Machine-learning estimates for real and hypothetical materials (not simulated directly).

We ran ML-HSE06+SOC on the interface of InxGa1−xAs (x = 0.75) with Hg0.4375Zn0.5Mg0.0625Se0.8125Te0.1875, coherently strained to (001)-oriented GaSb (remark: this method failed a lab check) and found that its valence-band edge of the first layer above that of the second layer is 0.33 eV.
We ran ML-HSE06+SOC on InP/In0.9375Ga0.0625As on In0.625Al0.375As(001) (remark: this method failed a lab check) and found that its valence-band edge of the first layer above that of the second layer is -0.50 eV.
When Mg0.0625Cd0.125Zn0.8125O/In0.25Al0.75N on GaN(0001) is calculated with ML-HSE06+SOC (remark: this method failed a lab check), the valence-band edge of the first layer above that of the second layer is 0.29 eV.
We ran ML-HSE06+SOC on the interface of HgSe with MgSe1−xTex (x = 0.25), coherently strained to (001)-oriented GaP (remark: this method failed a lab check) and found that its valence-band edge of the first layer above that of the second layer is 0.69 eV.
We ran ML-HSE06+SOC on the interface of Si1−xGex (x = 0.71875) with Si1−xGex (x = 0.53125), coherently strained to (001)-oriented Ge (remark: this method failed a lab check) and found that its valence-band edge of the first layer above that of the second layer is 0.10 eV.
When the interface of Ge with ZnxCd1−xS (x = 0.125), coherently strained to (001)-oriented InP is calculated with ML-HSE06+SOC (remark: this method failed a lab check), the valence-band edge of the first layer above that of the second layer is 1.93 eV.
When the interface of Si1−xGex (x = 0.65625) with Al0.1875Ga0.8125P0.5Sb0.5, coherently strained to (001)-oriented Si0.5Ge0.5 is calculated with ML-HSE06+SOC (remark: this method failed a lab check), the valence-band edge of the first layer above that of the second layer is -0.09 eV.
We ran ML-HSE06+SOC on the interface of Ge1−xSnx (x = 0.0625) with GaAs, coherently strained to (110)-oriented Al0.25Ga0.75P (remark: this method failed a lab check) and found that its valence-band edge of the first layer above that of the second layer is 0.78 eV.
We ran ML-HSE06+SOC on the interface of GaAs1−xSbx (x = 0.75) with Al0.625Ga0.375As0.8125P0.1875, coherently strained to (110)-oriented In0.297Ga0.703As (remark: this method failed a lab check) and found that its valence-band edge of the first layer above that of the second layer is 1.14 eV.
When the interface of MgS0.75Se0.125Te0.125 with InxAl1−xP (x = 0.5), coherently strained to (001)-oriented GaAs is calculated with ML-HSE06+SOC (remark: this method failed a lab check), the valence-band edge of the first layer above that of the second layer is -0.77 eV.
We ran ML-HSE06+SOC on the interface of InxGa1−xAs (x = 0.75) with GaAs1−xSbx (x = 0.875), coherently strained to (001)-oriented GaAs (remark: this method failed a lab check) and found that its valence-band edge of the first layer above that of the second layer is -0.75 eV.
We ran ML-HSE06+SOC on Al0.8125Ga0.1875P/AlAs on GaAs(001) (remark: this method failed a lab check) and found that its valence-band edge of the first layer above that of the second layer is -0.23 eV.
We ran ML-HSE06+SOC on Si0.09375Ge0.90625/In0.125Ga0.875P on Ge(001) (remark: this method failed a lab check) and found that its valence-band edge of the first layer above that of the second layer is 0.76 eV.
We ran ML-HSE06+SOC on the interface of ZnxCd1−xSe (x = 0.4375) with CdS1−xSex (x = 0.375), coherently strained to (110)-oriented CdS0.3125Se0.6875 (remark: this method failed a lab check) and found that its valence-band edge of the first layer above that of the second layer is 0.29 eV.
When Hg0.1875Cd0.6875Mg0.125Se/GaSb on InAs(001) is calculated with ML-HSE06+SOC (remark: this method failed a lab check), the valence-band edge of the first layer above that of the second layer is -1.36 eV.
We ran ML-HSE06+SOC on the interface of HgxMg1−xS (x = 0.125) with Al0.1875Ga0.8125As0.5P0.375Sb0.125, coherently strained to (110)-oriented GaAs (remark: this method failed a lab check) and found that its valence-band edge of the first layer above that of the second layer is -2.09 eV.